# Machine-learning estimates for materials that may not exist (not simulated directly)

ML-HSE06 predicts that As vacancy in Ba3Al2As4 (space group C2/c) (remark: further charges may be stable) has an acceptor ionization energy (0/−) of 1.37 eV.

ML-r²SCAN+rVV10 with HSE06 band edges gives the Cd_Si defect in cadmium silicon phosphide chalcopyrite (remark: further charges may be stable) an acceptor ionization energy (0/−) of 0.31 eV.